Estimated by a model fitted to DFT

Q: What does surrogate r2SCAN+rVV10 give for the perovskite Ti3AlN (100)/cubic LiBr (100) interface (remark: this method failed a lab check: work of separation)?
A: The work per unit area to separate the interface into two free surfaces is 0.59 J m-2.

Task: estimate the surrogate r2SCAN+rVV10 result for F-43m NiMnSb(100) on Pm-3m ScPd3(111).
Answer: work per unit area to separate the interface into two free surfaces 3.11 J m-2

Task: estimate the surrogate r2SCAN+rVV10 result for the orthorhombic Cu3Ge (001)/body-centered cubic V (110) interface.
Answer: work per unit area to separate the interface into two free surfaces 3.81 J m-2

Task: estimate the surrogate r2SCAN+rVV10 result for the tetragonal BaTiO3 (100)/orthorhombic SrZrO3 (010) interface.
Answer: work per unit area to separate the interface into two free surfaces 3.06 J m-2

Q: What does surrogate r2SCAN+rVV10 give for the face-centered cubic Pb (100)/hexagonal WN (0001) interface?
A: The work per unit area to separate the interface into two free surfaces is 2.76 J m-2.

Task: estimate the surrogate r2SCAN+rVV10 result for Fm-3m Co(100) on Pnma SrHfO3(010) (remark: this method failed a lab check: work of separation).
Answer: work per unit area to separate the interface into two free surfaces 1.39 J m-2

Q: What does surrogate r2SCAN+rVV10 give for the tetragonal Mo2N (101)/trigonal PtSe2 (0001) interface?
A: The work per unit area to separate the interface into two free surfaces is 2.3 J m-2.

Q: What does surrogate r2SCAN+rVV10 give for the tetragonal Ba2HfS4 (001)/monoclinic HfS3 (001) interface?
A: The work per unit area to separate the interface into two free surfaces is 0.32 J m-2.

Task: estimate the surrogate r2SCAN+rVV10 result for La(001) on Ta-ended TaN(10−11) (tungsten carbide structure) (remark: this method has passed no lab check, and failed one on pairs that react).
Answer: reversible work per unit area to separate the interface into two free surfaces 2.77 J m-2

Q: What does surrogate r2SCAN+rVV10 give for the cubic PrB6 (111)/hexagonal Co (0001) interface?
A: The work per unit area to separate the interface into two free surfaces is 2.93 J m-2.

Q: What does surrogate r2SCAN+rVV10 give for the tetragonal MnIr (112)/cubic YZn (100) interface?
A: The work per unit area to separate the interface into two free surfaces is 3.82 J m-2.

Task: estimate the surrogate r2SCAN+rVV10 result for the hexagonal Co (0001)/orthorhombic MoGe2 (001) interface.
Answer: work per unit area to separate the interface into two free surfaces 3.49 J m-2

Task: estimate the surrogate r2SCAN+rVV10 result for the tetragonal CdZnTe2 (001) [zincblende (100)]/sodalite-type Ca4Al6O13 (100) interface.
Answer: work per unit area to separate the interface into two free surfaces 0.78 J m-2

Q: What does surrogate r2SCAN+rVV10 give for P-3m1 Ta2C(01-11) on Pnma Co2Si(001)?
A: The work per unit area to separate the interface into two free surfaces is 4.01 J m-2.

Q: What does surrogate r2SCAN+rVV10 give for the cubic K2O (110)/hexagonal ZnO (0001)A interface?
A: The work per unit area to separate the interface into two free surfaces is 1.5 J m-2.

Task: estimate the surrogate r2SCAN+rVV10 result for the body-centered cubic Li (100)/cubic BaSe (100) interface (remark: this method failed a lab check: work of separation).
Answer: work per unit area to separate the interface into two free surfaces 0.48 J m-2

Task: estimate the surrogate r2SCAN+rVV10 result for Pnma BaI2(100) on R-3 MnTiO3(01-12).
Answer: work per unit area to separate the interface into two free surfaces 0.5 J m-2

Task: estimate the surrogate r2SCAN+rVV10 result for the hexagonal AuSn (0001)/B2 TbZn (111) interface.
Answer: work per unit area to separate the interface into two free surfaces 3.1 J m-2

Q: What does surrogate r2SCAN+rVV10 give for C2/m As2Te3(001) on P2/c YTaO4(001)?
A: The work per unit area to separate the interface into two free surfaces is 0.35 J m-2.

Q: What does surrogate r2SCAN+rVV10 give for Fm-3m NdTe(100) on Pm-3m ScAl3(100)?
A: The work per unit area to separate the interface into two free surfaces is 1.28 J m-2.

Task: estimate the surrogate r2SCAN+rVV10 result for the α-Li2O (111)/cubic CdF2 (111) interface.
Answer: work per unit area to separate the interface into two free surfaces 0.56 J m-2

Q: What does surrogate r2SCAN+rVV10 give for the half-Heusler LiAlSi (100)/cubic SrS (100) interface?
A: The work per unit area to separate the interface into two free surfaces is 1.29 J m-2.

Task: estimate the surrogate r2SCAN+rVV10 result for P63/mmc Ti2AlN(10-10) on P63/mmc Zr(10-10).
Answer: work per unit area to separate the interface into two free surfaces 2.83 J m-2

Q: What does surrogate r2SCAN+rVV10 give for P213 RhSi(100) on P63/m Nb3Se4(10-10)?
A: The work per unit area to separate the interface into two free surfaces is 1.56 J m-2.

Q: What does surrogate r2SCAN+rVV10 give for the B2 NdCd (111)/hexagonal GaN (0001)B interface (remark: this method failed a lab check: work of separation)?
A: The work per unit area to separate the interface into two free surfaces is 3.35 J m-2.

Q: What does surrogate r2SCAN+rVV10 give for the orthorhombic LaScO3 (100)/orthorhombic LaGaO3 (100) interface?
A: The work per unit area to separate the interface into two free surfaces is 3.03 J m-2.

Task: estimate the surrogate r2SCAN+rVV10 result for Sr (001) on top of MoN (0001) (remark: this method has passed no lab check, and failed one on pairs that react).
Answer: reversible work per unit area to separate the interface into two free surfaces 2.48 J m-2

Q: What does surrogate r2SCAN+rVV10 give for the TiO2 (101) [P42/mnm]/trigonal CaMg2Sb2 (10-11) interface?
A: The work per unit area to separate the interface into two free surfaces is 0.93 J m-2.

Task: estimate the surrogate r2SCAN+rVV10 result for the Pu2C3-type Y2C3 (100)/face-centered cubic Pt (100) interface.
Answer: work per unit area to separate the interface into two free surfaces 4.01 J m-2

Task: estimate the surrogate r2SCAN+rVV10 result for the rutile-type IrO2 (100)/rhombohedral GaBO3 (10-11) interface (remark: this method failed a lab check: work of separation).
Answer: work per unit area to separate the interface into two free surfaces 1.26 J m-2

Task: estimate the surrogate r2SCAN+rVV10 result for the cubic AuZn (100)/cubic ZnSe (110) interface (remark: this method failed a lab check: work of separation).
Answer: work per unit area to separate the interface into two free surfaces 0.98 J m-2

Task: estimate the surrogate r2SCAN+rVV10 result for the 4H SiC (0001)B/cubic KCl (100) interface.
Answer: work per unit area to separate the interface into two free surfaces 0.56 J m-2